Estimates for ideal, clean interfaces

formula  functional  remark  interfacial work of separation [J/m²]
indium germanate (010) on Sr₄As₂O(001)  estimated r²SCAN+rVV10  -  2
C2/m Nb6C5(021) on Pm-3m CoGa(110)  estimated r²SCAN+rVV10  -  2.8
platinum(111)/tantalum nitride (101̄1) (ε-TaN structure)  estimated r²SCAN+rVV10  this method has passed no lab check, and failed one on pairs that react  4
Pnma CaZrO3(001) on F-43m InP(110)  estimated r²SCAN+rVV10  -  1.3